## CaZn3As2O [I4mm, tetragonal], at 300 K
ML-r2SCAN+rVV10 results
isotopically pure lattice thermal conductivity: 3.01 W/(m K)

## NdSbTe2Se [R3m, rhombohedral], at 300 K
ML-r2SCAN+rVV10 results
isotopically pure lattice thermal conductivity: 1.87 W/(m K)

## MnZnSbS3 [I222, orthorhombic], at 300 K
ML-r2SCAN results
isotopically pure lattice thermal conductivity: 3.16 W/(m K)

## BaGa2O4 [P21/c], at 300 K
ML-r2SCAN results
isotopically pure lattice thermal conductivity: 1.45 W/(m K)

## rhombohedral PrOF, at 300 K
ML-r2SCAN results
isotopically pure lattice thermal conductivity: 7.9 W/(m K)

## AlNb3O9 [P-6c2, hexagonal]
ML-r2SCAN results
mean lattice thermal conductivity with one isotope of each element at 300 K by the Boltzmann equation in r2SCAN: 1.58 W/(m K)

## BNbO4 [P-1]
ML-r2SCAN results
mean lattice thermal conductivity with one isotope of each element at 300 K by the Boltzmann equation in r2SCAN: 10.9 W/(m K)

## Ac2TiO5 [P2_1, monoclinic], temperature: 300
ML-r2SCAN results
mean lattice thermal conductivity with one isotope of each element at 300 K by the Boltzmann equation in r2SCAN: 2.02 W/(m K)

## Sr8MgCdO10 [P-1, triclinic], temperature: 300
ML-r2SCAN results
mean lattice thermal conductivity with one isotope of each element at 300 K by the Boltzmann equation in r2SCAN: 2.86 W/(m K)

## MgGaSbS [R3m]
ML-r2SCAN results
mean lattice thermal conductivity with one isotope of each element at 300 K by the Boltzmann equation in r2SCAN: 15.0 W/(m K)

## Al3In3B12As2P6 [C2, monoclinic]
ML-r2SCAN+rVV10 results
mean lattice thermal conductivity with one isotope of each element at 300 K by the Boltzmann equation in r2SCAN: 20.3 W/(m K)

## Cd6SeS4O [P-1], temperature: 300
ML-r2SCAN+rVV10 results
mean lattice thermal conductivity with one isotope of each element at 300 K by the Boltzmann equation in r2SCAN: 2.30 W/(m K)

## RbH2PO3S [Cm, monoclinic], at 300 K
ML-r2SCAN results
isotopically pure lattice thermal conductivity: 1.22 W/(m K)

## CdAu2SnS4 [C2/m, monoclinic], at 300 K
ML-r2SCAN+rVV10 results
isotopically pure lattice thermal conductivity: 3.9 W/(m K)

## BeInAlTe4 [I-4, tetragonal], temperature: 300
ML-r2SCAN results
mean lattice thermal conductivity with one isotope of each element at 300 K by the Boltzmann equation in r2SCAN: 5.7 W/(m K)

## MgP2 [P2_1/c, monoclinic], at 300 K
ML-r2SCAN results
isotopically pure lattice thermal conductivity: 11.2 W/(m K)

## C22H28I4N4O2PtS2 [P-1, triclinic]
ML-r2SCAN+rVV10 results
mean lattice thermal conductivity with one isotope of each element at 300 K by the Boltzmann equation in r2SCAN: 1.09 W/(m K)

## MgSn(VO4)2 [C2/m, monoclinic], at 300 K
ML-r2SCAN results
isotopically pure lattice thermal conductivity: 8.0 W/(m K)

## La2AlRhO6 [Fm-3m, cubic], temperature: 300
ML-r2SCAN results
mean lattice thermal conductivity with one isotope of each element at 300 K by the Boltzmann equation in r2SCAN: 7.0 W/(m K)

## HfZrHg2Te6 [P2_1/m, monoclinic], at 300 K
ML-r2SCAN+rVV10 results
isotopically pure lattice thermal conductivity: 0.79 W/(m K)

## K2Y3Cu9Te10 [P-1, triclinic]
ML-r2SCAN+rVV10 results
mean lattice thermal conductivity with one isotope of each element at 300 K by the Boltzmann equation in r2SCAN: 0.60 W/(m K)

## CuGaCl4 [Pna2_1, orthorhombic]
ML-r2SCAN+rVV10 results
mean lattice thermal conductivity with one isotope of each element at 300 K by the Boltzmann equation in r2SCAN: 0.54 W/(m K)

## ScOI [Pmmn], temperature: 300
ML-r2SCAN+rVV10 results
mean lattice thermal conductivity with one isotope of each element at 300 K by the Boltzmann equation in r2SCAN: 5.6 W/(m K)

## CaCd7Te8 [F-43m, cubic], temperature: 300
ML-r2SCAN+rVV10 results
mean lattice thermal conductivity with one isotope of each element at 300 K by the Boltzmann equation in r2SCAN: 2.12 W/(m K)